Predictions of a model fitted to DFT for known or invented materials (not first-principles results)

ML-r²SCAN+rVV10 gives C<sub>12</sub>H<sub>13</sub>NO<sub>2</sub> [P2<sub>1</sub>, monoclinic] an incompressibility of 12.6 GPa.